All values below are estimates from a machine-learned model of what the named method would give, not calculations or measurements. Some random noise has been added.

The table lists the ML-HSE06 binding energy (separated minus paired, all defects neutral) for a complex of the S-on-Ge substitution and a substitutional Li atom at nearest-neighbour separation in germanium as 2.92 eV.
The ML-r2SCAN+rVV10 number for the work of adhesion (energy per area to part the interface into relaxed surfaces, leaving the impurity where the energy is lower) of the Tl(0001)/Ga2O3(100) (β-gallia structure) boundary decorated with N at an areal density of 12.8 nm^-2 (remark: this method failed a lab check: a work of adhesion's change between two substrates) is 0.5 J/m².
System: the Ni(111)/ZrO2(001) (tetragonal zirconia structure) stack with 3.9 Al atoms per square nanometre between the layers (remark: not checked against measurements); functional: ML-r2SCAN; separation energy per unit area (after relaxation, impurity kept on the side that minimizes the energy): 1.2 J/m2.
The ML-HSE06 data give the pair dissociation energy (energy needed to split the neutral pair into isolated neutral defects) for a defect pair in monoclinic HfO2 with the Au_i defect next to one Ru atom in an interstitial position as about 3.13 eV.
Result for the nearest-neighbour configuration of an interstitial Fe atom and Ta at an interstitial site in InGaZnO4 (P2/m) (remark: all defects neutral), ML-HSE06 level, binding energy: 0.2 eV.
Entry for Al(111) deposited over S impurities at 6.0e14 cm⁻² on HfC(110) (rock salt structure) (remark: not checked against measurements): ML-r2SCAN work of separation = 2.0 J/m².
Using ML-r2SCAN+rVV10, we find that the interfacial work of separation (both surfaces relaxed, impurity retained by the one that binds it more strongly) for an interface holding 2.8 atoms/nm² of F between Na(110) and B-ended MoB2(0001) (rhombohedral MoB2 structure) (remark: this method has passed no lab check, and failed one on pairs that react) is 1.9 J/m².
